Estimated by a model fitted to DFT

formula  symmetry  system  method  remark  result
Y3Al5O12  Ia-3d  Mo migration by the interstitial mechanism, garnet, charge +3  surrogate HSE06  -  migration barrier 1.48 eV
diamond (C)  -  Ru(C)–N(i)  ML-estimated HSE06  shallow levels aren't counted  donor level (+/0) above Ev 3.56 eV
monoclinic ZrO2  -  B(Zr)–V(Zr)  ML-HSE06  -  binding energy Eb (> 0 is attractive) for B(Zr)′ + V(Zr)′′′′ ⇌ (B(Zr)–V(Zr))′′′′′ 0.4 eV
Si  -  Pt(Si)–Si(i)  ML-HSE06  -  binding energy Eb (> 0 is attractive) for EF at midgap 2.34 eV
GaN  -  Sn(Ga)–Y(Ga)  ML-predicted HSE06  -  binding energy Eb (> 0 is attractive) for neutral defects -0.03 eV
AlN  -  Be(Al)–Se(N)  estimated HSE06  shallow levels aren't counted  triple donor level (3+/2+) above Ev 0.4 eV
MgO  -  N(O)–Se(O)  estimated HSE06  -  binding energy Eb (> 0 is attractive) for N(O)• + Se(O)•• ⇌ (N(O)–Se(O))••• 1.22 eV
rutile GeO2  P42/mnm  Sr on Ge's site next to interstitial O  surrogate HSE06  -  binding energy Eb (> 0 is attractive) for EF at the VBM 1.21 eV
GaAs  -  Ti(Ga)–C(i)  ML-HSE06  -  binding energy Eb (> 0 is attractive) for Ti(Ga)• + C(i)× ⇌ (Ti(Ga)–C(i))• 0.52 eV
beta-Si3N4  P63/m  Be on Si's site next to interstitial Be  ML-estimated HSE06  -  binding energy Eb (> 0 is attractive) for neutral defects 8.72 eV
monoclinic HfO2  P21/c  O on Hf's site next to a vacancy of Hf  ML-estimated HSE06  shallow levels aren't counted  acceptor level (0/-) above Ev 1.77 eV
4H-SiC  -  Al(C)–Pt(Si)  ML-predicted HSE06  -  binding energy Eb (> 0 is attractive) for Al(C)′ + Pt(Si)′ ⇌ (Al(C)–Pt(Si))′′ 0.45 eV